Q: What does ML-r²SCAN+rVV10 give for amorphous Hf0.59Y0.41OxNy (N/(N+O) = 0.5) (remark: a learned potential made the glass)?
A: The formation energy is -2.74 eV/atom.

Q: What does ML-r2SCAN give for a neutral missing oxygen atom in tetragonal B2SrAgAs2O2 [P-4m2] (oxygen chemical potential at its upper limit)?
A: The formation energy is 6.07 eV.

Q: What does ML-r2SCAN give for crystalline HfVN2 on amorphous HfO2 (remark: a learned potential made the glass)?
A: The unrelaxed W_sep is 2.41 J m-2.

Q: What does ML-r²SCAN+rVV10 give for a neutral missing selenium atom in monoclinic CsAsP2Se7 [C2] (selenium chemical potential at its upper limit)?
A: The formation energy is 0.69 eV.

Q: What does ML-r2SCAN give for a neutral missing silver atom in monoclinic Ag4SO5 [C2/c] (silver chemical potential at its upper limit)?
A: The formation energy is 0.63 eV.

Task: estimate the ML-r²SCAN+rVV10 result for the single-layer h-BN/Pd (110) interface.
Answer: unrelaxed work of adhesion 0.74 J m-2

Task: estimate the ML model of a dielectric-dependent hybrid + SOC result for Sr0.5Pb0.5HfO3/KNb0.5Sb0.5O3 on PbZrO3(001) (remark: this method failed a lab check).
Answer: conduction-band edge of KNb0.5Sb0.5O3 above that of Sr0.5Pb0.5HfO3 -1.36 eV

Task: estimate the ML-PBEsol result for hexagonal Hf5Ru6 [P6_3/mcm].
Answer: bulk elastic modulus 211 GPa

Q: What does ML-r²SCAN+U on a learned potential's paths give for yttrium vacancy diffusion in double perovskite Y2NiRuO6 (ion charge: 3, path: the easiest)?
A: The E_mig is 2.51 eV.

Q: What does ML-r²SCAN+rVV10 give for rhombohedral Ba3AuGe8 [R-3]?
A: The shear modulus of elasticity is 25.0 GPa.

Q: What does ML-r2SCAN give for the (021) face of orthorhombic NaSr2NH2 [Pnma]?
A: The specific surface energy is 0.49 J m-2.

Task: estimate the ML-r2SCAN result for trigonal Y6Ge3S14 [P3].
Answer: clamped-ion dielectric permittivity ε(∞) 7.25

Q: What does ML-r2SCAN give for NaBa2 [Fd-3m]?
A: The predicted band-gap energy is 0.00 eV.

Task: estimate the ML-r²SCAN+U result for Mg2Ti10SnO22 [P1].
Answer: bulk elastic modulus 121 GPa

Q: What does ML-r2SCAN give for monoclinic Na2CeAg2S4 [C2/m] (for T = 300 K)?
A: The isotope-pure lattice thermal conductivity (LTC) is 1.02 W/m·K.

Q: What does ML-G0W0 with spin-orbit coupling give for monoclinic LaAgMgP2 [P2/m]?
A: The predicted band-gap energy is 1.18 eV.

Task: estimate the ML-r²SCAN+rVV10 with HSE06 band edges result for the single-layer MoTe2/Ga (010) interface (remark: this method failed a lab check).
Answer: n-type Schottky barrier 0.55 eV

Task: estimate the ML-r²SCAN+rVV10 with HSE06 band edges result for P63/mmc Hf(10-10) on P-3m1 Sm2O2S(01-11), fit 2 (remark: this method failed a lab check; 4f levels left out).
Answer: n-type Schottky barrier 0.61 eV

Task: estimate the ML-r²SCAN+rVV10 with HSE06 band edges result for Fm-3m Cu (100) deposited on R-3c GaBO3 (10-14) (remark: this method failed a lab check).
Answer: n-type Schottky barrier 1.94 eV

Task: estimate the ML-r2SCAN result for the (10-11) face of hexagonal Na2Y4Al14SiC15 [P6_3/mmc].
Answer: valence band maximum below the vacuum level 3.71 eV

Task: estimate the ML-r²SCAN+rVV10 with HSE06 band edges result for Se on Cd's site in BeCdSe2 [Pmc21] (remark: further charges may be stable).
Answer: charge-state transition level (+/0) referenced to the VBM 0.47 eV

Task: estimate the ML-HSE06 + SOC result for the In0.625Al0.25Ga0.125As–In0.3125Al0.6875As0.875P0.125 heterointerface grown on In0.25Al0.75Sb(001) (remark: this method failed a lab check).
Answer: conduction-band edge of In0.3125Al0.6875As0.875P0.125 above that of In0.625Al0.25Ga0.125As 0.54 eV

Q: What does ML-r2SCAN give for LaWSi2 [Amm2]?
A: The predicted band-gap energy is 0.00 eV.

Task: estimate the ML-r²SCAN+rVV10 result for Pb (001) bonded to antifluorite-structured Li2O (110) (remark: this method failed a lab check).
Answer: separation work 0.48 J m-2